Machine-learning estimates for real and hypothetical materials:

Calculations on Ba4Sr2Hf3Se12 (space group P21/m) with ML-r²SCAN+rVV10 and PBEsol+U yield a high-frequency dielectric constant ε∞ of 7.60.
With ML-r²SCAN, without spin-orbit coupling, over all directions, we obtain for RaReN3 (space group C2/c) an average electron effective mass of 2.66 m0.
Calculations on a carbon substitutional on oxygen (C_{O}) in GdTaO4 (gadolinium orthotantalate) (space group I41/amd) with ML-DFT-HSE06 (remark: further charges may be stable) yield an E(0/−) - E_VBM of 3.48 eV.
With ML-DFT-r2SCAN, we obtain for the V12IrAl3 (130) surface (space group Pmmm) a surface energy σ of 2.66 J/m2.
With ML-r²SCAN+U, we obtain for Fe3Mn7O14 (space group Cc) (evaluated at temperature T = 300 K) a lattice thermal conductivity without isotope scattering of 6.2 W m⁻¹ K⁻¹.
Calculations on amorphous Al90H10 at 2.661 g/cm³ with ML-r²SCAN+rVV10 (remark: a learned potential made the glass) yield an elastic modulus (E) of 127 GPa.
With ML-r²SCAN+rVV10, we obtain for SiO2 (001) [P43212] deposited on monoclinic Pt5Se4 (001) (remark: this method failed a lab check) a work of separation per unit area of 1.15 J/m2.
With ML-r²SCAN+rVV10, we obtain for monolayer WS2 on In(001) an unrelaxed separation energy per unit area of 0.38 J/m2.
Calculations on a-Al0.63B0.37O0.81N0.46 with ML-r²SCAN+rVV10 (remark: a learned potential made the glass) yield an elastic modulus (E) of 151 GPa.
Calculations on Ca4GeSe5 (space group Pnma) with ML-r²SCAN+rVV10 yield a bulk modulus K of 51.0 GPa.
With ML-r²SCAN+rVV10, we obtain for HfGeS3 (space group Cmc21) a predicted bandgap energy of 1.03 eV.
Calculations on UPtS4 (space group C2/m) with ML-r²SCAN+rVV10 yield an E_f of -1.05 eV atom⁻¹.
With ML-DFT-HSE06, we obtain for Mg2ZnGa2TeS5 (space group P-1) a predicted bandgap energy of 2.86 eV.
Calculations on the ZnGa2SnP4 (110) surface (space group I-42m) (from the bulk band edges) with ML-DFT-HSE06 yield an ionisation energy of 5.65 eV.
Calculations on La3Au4Zn4 (space group Immm) with ML-DFT-r2SCAN yield a rigidity modulus of 16.9 GPa.
Calculations on Tl2PbMnCl6 (space group P-1) with ML-r²SCAN+U+rVV10 yield an average electron effective mass of 0.68 m0.
With ML-DFT-r2SCAN, we obtain for Sr and Ti on each other's sites in SrTiO3 (space group I4/mcm) (charge: 0) a close anti-site pair energy of 6.46 eV.
Calculations on a cubic NiAl (110)/trigonal ZrS2 (0001) stack with ML-r²SCAN+rVV10 with HSE06 band edges (remark: this method failed a lab check) yield an n-type barrier height of 0.22 eV.
With ML-DFT-r2SCAN, we obtain for BaPO2 (space group P41) an E_f of -2.48 eV atom⁻¹.
With ML-r²SCAN with HSE06 band edges, we obtain for a vanadium substitutional on titanium in TiO2 (titania) (space group P21/c) (remark: further charges may be stable) an E(+/0) - E_VBM of 1.82 eV.
With ML-r²SCAN+rVV10, we obtain for Sn and Hf on each other's sites in ordered Hf0.875Zr0.125SnO3 (space group P1) (charge: 0) a close anti-site pair energy of 2.16 eV.
With ML-r²SCAN and r²SCAN+rVV10, we obtain for KTbS2 (space group R3m) a static dielectric constant ε0 of 11.3.
With ML-DFT-r2SCAN, we obtain for Sc4Co3Ag (space group P4/mmm) a bulk modulus K of 95 GPa.
Calculations on Mo3CuAl3Si2 (space group P-62m) with ML-DFT-r2SCAN yield a rigidity modulus of 93 GPa.
Calculations on β-Ta2N (10-10) deposited on rhombohedral BiAlO3 (11-20) with ML-r²SCAN+rVV10 (remark: this method failed a lab check) yield a work of separation per unit area of 3.58 J/m2.
Calculations on a dilute Nb solute in fcc aluminium with ML-DFT-r2SCAN yield a solution energy E_sol (elemental solute reference) of -1.10 eV.
Calculations on a-Ge36Si18Se24S22 (at.%) with ML-r²SCAN+rVV10 (remark: a learned potential made the glass) yield an elastic modulus (E) of 32.8 GPa.
With an ML model of a dielectric-dependent hybrid with spin–orbit coupling, we obtain for the junction between K0.5Na0.5Ta0.75Nb0.25O3 and LaScO3 on SrTiO3(001) (remark: this method failed a lab check) a valence band offset ΔEv (positive if lower in LaScO3) of -0.24 eV.
Calculations on amorphous Si53Mg31Ti16 oxynitride with 31% N with an ML model of a learned potential yield a mass density (ρ) of 2.91 g/cm³.
Calculations on O migration by the vacancy mechanism in CaInO3 (space group Pna21) (charge: -2, path: the easiest) with ML-HSE06 on a learned potential's paths yield a migration energy ΔEm of 0.71 eV.
Calculations on a potassium substitutional on barium (K_{Ba}) in BaGaAlTe4 (space group P4/nbm) with ML-r²SCAN+rVV10 with HSE06 band edges (remark: further charges may be stable) yield an E(0/−) - E_VBM of 0.08 eV.
With ML-r²SCAN+rVV10, we obtain for a neutral boron vacancy (V_{B}) in NaB3As (space group P-3m1) (at the B-rich extreme) an E_form of 2.97 eV.